Machine-learning estimates, not calculations

Task: estimate the estimated r²SCAN+rVV10 result for a KSnAs(10-10) [P63mc]/Ba2ZnN2(001) [I4/mmm] junction.
Answer: work of separation 1 J m-2

Q: What does estimated r²SCAN+rVV10 give for Pnma LaRhO3(001) on R-3m KPrO2(10-14)?
A: The work of separation is 1.3 J m-2.

Q: What does estimated r²SCAN+rVV10 give for a HfMo2(110) [Fd-3m]/InTe(110) [Fm-3m] junction?
A: The work of separation is 2.81 J m-2.

Task: estimate the estimated r²SCAN+rVV10 result for a film of Ce(111) on LiF(001) (remark: this method failed a lab check: a work of adhesion's change between two substrates).
Answer: work of separation 0.49 J m-2

Task: estimate the estimated r²SCAN+rVV10 result for Pbcn FeAl3Si2(001) on F-43m TiNiSn(110) (remark: this method failed a lab check: work of separation).
Answer: work of separation 2.9 J m-2

Q: What does estimated r²SCAN+rVV10 give for a CoB(210) [Pnma]/NdHg(110) [Pm-3m] junction?
A: The work of separation is 2.94 J m-2.

Task: estimate the estimated r²SCAN+rVV10 result for a PtSn2(110) [Fm-3m]/Ta3B2(110) [P4/mbm] junction.
Answer: work of separation 3.3 J m-2

Q: What does estimated r²SCAN+rVV10 give for a NbC(100) [Fm-3m]/GeSe(100) [Pnma] junction (remark: this method failed a lab check: work of separation)?
A: The work of separation is 0.71 J m-2.

Q: What does estimated r²SCAN+rVV10 give for a Pd20Te7(11-20) [R-3]/Cr3C2(001) [Pnma] junction?
A: The work of separation is 3.18 J m-2.

Q: What does estimated r²SCAN+rVV10 give for a Mg2Si(110) [Fm-3m]/OsSb2(010) [Pnnm] junction?
A: The work of separation is 1.35 J m-2.

Task: estimate the estimated r²SCAN+rVV10 result for Pnnm CuSe2(010) on R-3m Sb2Te3(0001) (remark: this method failed a lab check: work of separation).
Answer: work of separation 0.32 J m-2

Q: What does estimated r²SCAN+rVV10 give for an AlO2H(100) [Pnma]/MgB4(001) [Pnma] junction?
A: The work of separation is 0.91 J m-2.

Task: estimate the estimated r²SCAN+rVV10 result for a TaN(10-10) [P-6m2]/MgMoN2(10-12) [P63/mmc] junction (remark: this method failed a lab check: work of separation).
Answer: work of separation 1.74 J m-2

Q: What does estimated r²SCAN+rVV10 give for a film of Al3Sc(111) on Al-terminated AlB2(0001) (remark: this method has passed no lab check, and failed one on pairs that react)?
A: The work of separation is 2.24 J m-2.

Task: estimate the estimated r²SCAN+rVV10 result for an Y2MoO6(110) [C2/c]/MoTe2(0001) [P63/mmc] junction.
Answer: work of separation 0.23 J m-2

Q: What does estimated r²SCAN+rVV10 give for an YSe(100) [Fm-3m]/SrP(10-10) [P-62m] junction (remark: this method failed a lab check: work of separation)?
A: The work of separation is 1.08 J m-2.